Estimates for ideal, clean interfaces

orthorhombic Ag₂BaSnSe₄ (010) covered by tetragonal titanium hydride (101) by ML-estimated r2SCAN+rVV10 (remark: this method failed a lab check: work of separation) => work of separation 0.9 J/m²
beryllium (0001)/thorium dioxide (111) interface by ML-estimated r2SCAN+rVV10 (remark: this method failed a lab check: a work of adhesion's change between two substrates) => work of separation 1 J/m²
I-42d AgInS2(110) on Pnma LaLuO3(100) by ML-estimated r2SCAN+rVV10 => work of separation 1.2 J/m²
hexagonal tungsten disulfide (0001) covered by face-centered cubic platinum (100) by ML-estimated r2SCAN+rVV10 (remark: this method failed a lab check: work of separation) => work of separation 1.6 J/m²
orthorhombic silver selenate (011) covered by hexagonal palladium monotelluride (10-10) by ML-estimated r2SCAN+rVV10 (remark: this method failed a lab check: work of separation) => work of separation 0.7 J/m²
tetragonal bismuth oxychloride (001) covered by face-centered cubic platinum (111) by ML-estimated r2SCAN+rVV10 (remark: this method failed a lab check: work of separation) => work of separation 0.5 J/m²
hexagonal thallium indium disulfide (0001) covered by rhombohedral Ba₂NF (0001) by ML-estimated r2SCAN+rVV10 => work of separation 0.4 J/m²
half-Heusler TmNiSb (110) covered by cubic strontium chloride (111) by ML-estimated r2SCAN+rVV10 => work of separation 0.7 J/m²